Values estimated by a neural network for real and hypothetical materials (not simulated directly)

Calculations on Al5Ir2La (Immm, no. 71) with ML-r²SCAN yield an energy of formation of -0.84 eV/atom.
With ML-r²SCAN, we obtain for the a-SiO2/Mo3Ru interface (remark: a learned potential made the glass) a unrelaxed work of separation of 1.61 J/m².
Calculations on amorphous (Ta2O5)0.387(TiO2)0.319(Nb2O5)0.16(La2O3)0.134 with ML-r2SCAN with HSE06's shift (remark: a learned potential made the glass; this method failed a lab check) yield an estimated Tauc gap of 4.37 eV.
With ML-r2SCAN+rVV10, we obtain for amorphous (B2O3)0.695(WO3)0.305 (remark: a learned potential made the glass) a Young's modulus of 32.8 GPa.
With ML-HSE06 + spin-orbit coupling, we obtain for the AlGaP (68.75% Al)/AlAsP (50% P) heterojunction, pseudomorphic on ZnSe(001) (remark: this method failed a lab check) a hole barrier from the first layer into the second of 0.01 eV.
Calculations on the O24Tm3Y13(101) surface (P1, no. 1) with ML-r²SCAN yield a surface energy of 1.21 J/m2.
Calculations on a-Nb0.9Si0.1O2.45/monolayer MoTe2 with ML-r2SCAN with hybrid band edges (remark: a learned potential made the glass; this method failed a lab check) yield an electron barrier of -0.26 eV.
Calculations on a neutral O vacancy in cobalt metasilicate (R-3, no. 148) (O-rich chemical potentials) with ML-r2SCAN+rVV10 yield a defect formation energy of 5.94 eV.
With ML-r2SCAN with HSE06's shift, we obtain for amorphous Ge10As48Te42 (remark: a learned potential made the glass; this method failed a lab check) an estimated Tauc gap of 0.71 eV.
Calculations on the FH2Se2Tb(100) surface (P2_1/m, no. 11) with ML-r²SCAN (remark: 4f levels left out) yield an ionization energy of 5.47 eV.
Calculations on HfO16Si7 (Fm-3m, no. 225) with ML-r²SCAN yield an electronic permittivity by r2SCAN of 3.02.
With ML-r²SCAN, we obtain for Mg2ZnAs2 (F-43m) an electronic permittivity of 10.0.